ML-r²SCAN predicts that trigonal Ga2Cu3NO6 (P-3) has a high-frequency relative permittivity of 6.18.
ML-r²SCAN gives orthorhombic MgSiN2 (Pna2_1) a r2SCAN electronic dielectric constant of 4.11.
ML-r²SCAN predicts that cubic In4SnS4 (Pa-3) has a high-frequency relative permittivity of 7.59.
ML-r²SCAN predicts that cubic Rb3SbTe4 (I-43m) has a high-frequency relative permittivity of 5.23.
ML-r²SCAN predicts that orthorhombic Na3Fe2Se4 (Pnma) has a high-frequency relative permittivity of 5.95.
ML-HSE06 predicts that Mg2CdN2 (P3m1) has a high-frequency relative permittivity of 6.35.
ML-r²SCAN predicts that La3NiGeS7 (P1) has a r2SCAN electronic dielectric constant of 7.00.
ML-r²SCAN gives monoclinic Ca2BiScO6 (P2_1/c) a r2SCAN electronic dielectric constant of 4.45.
ML-r²SCAN gives rhombohedral Sr6Ca3Sn3Te8S4 (R3m) a r2SCAN electronic dielectric constant of 8.8.
ML-r²SCAN predicts that triclinic Rb2Ac3Mg2Sc2BiTe9 (P-1) has a r2SCAN electronic dielectric constant of 7.16.
ML-HSEsol predicts that tetragonal Ag2BeSiSe4 (I-4) has a high-frequency relative permittivity of 6.45.
ML-r²SCAN predicts that triclinic DyTiSbO6 (P-1) has a r2SCAN electronic dielectric constant of 4.37.
ML-r2SCAN and HSE06 predicts that orthorhombic Ba2Na2AlGaF12 (Pna2_1) has a high-frequency relative permittivity of 2.09.
ML-r²SCAN predicts that rhombohedral Y2(SeO4)3 (R-3) has a high-frequency relative permittivity of 2.54.
ML-HSE06 predicts that CaCoGe2O6 (C2/c) has a high-frequency relative permittivity of 3.39.
ML-r2SCAN+U and HSE06 gives hexagonal NaCaAc2(CO3)4F (P6_3/mmc) a high-frequency relative permittivity of 2.69.
ML-r2SCAN and r2SCAN+rVV10 predicts that orthorhombic FeZr6Br14 (Cmce) has a high-frequency relative permittivity of 5.16.
ML-r²SCAN gives TiSb2O7 (P21/c) a high-frequency relative permittivity of 4.89.
ML-HSE06 predicts that tetragonal Cs2TaVO6 (I4/m) has a high-frequency relative permittivity of 3.64.
ML-HSE06 predicts that rhombohedral CsKZn2P6O18 (R3) has a high-frequency relative permittivity of 2.41.
ML-HSE06 predicts that Mn3V2Cd6SnBr24 (P2221) has a high-frequency relative permittivity of 3.80.
ML-r²SCAN gives SrTh2B2O8 (R-3m) a high-frequency relative permittivity of 4.19.
ML-r²SCAN gives cubic IrSbSe (P2_13) a high-frequency relative permittivity of 15.7.
ML-r2SCAN and r2SCAN+rVV10 predicts that triclinic C18H15NO2 (P-1) has a high-frequency relative permittivity of 3.13.
ML-r2SCAN and HSE06 predicts that orthorhombic Tl2Zn3S4 (Ibam) has a high-frequency relative permittivity of 6.45.
ML-r²SCAN predicts that orthorhombic SrIn2TiN4 (Cmcm) has a high-frequency relative permittivity of 6.80.
ML-HSE06 gives monoclinic Cs3BP2 (C2/c) a high-frequency relative permittivity of 4.15.
ML-HSE06 predicts that monoclinic ZnIn2Se2S2 (C2) has a high-frequency relative permittivity of 5.96.
ML-HSE06 gives rhombohedral Ra6Sb2S3 (R-3c) a high-frequency relative permittivity of 6.16.
ML-r²SCAN predicts that tetragonal Cs3Sr2Br7 (I4/mmm) has a r2SCAN electronic dielectric constant of 2.65.
ML-r2SCAN and r2SCAN+rVV10 predicts that K3Te3As2P3 (P1) has a high-frequency relative permittivity of 6.45.
ML-r²SCAN predicts that monoclinic Na2LiBe3P3 (P2_1/c) has a r2SCAN electronic dielectric constant of 6.61.